Machine-learning estimates, not calculations

crystal, symmetry, system, method, result
hexagonal La2O3, -, pair made of substitutional Se on the O site and the Na interstitial, ML-HSE06, Eb (positive = bound) for Se_O^6+ + Na_i^+ → (Se_O–Na_i)^7+ -0.5 eV
tetragonal O2Zr, P4_2/nmc, "Fe interstitial migration, q=+2", ML-predicted r2SCAN, migration barrier 2.21 eV